Surrogate-model predictions

Calculations on the (As_O–V_O) defect complex in α-quartz SiO2 with estimated HSE06 (remark: shallow levels aren't counted) yield a charge-state transition level (3+/2+) referenced to the VBM of 0.44 eV.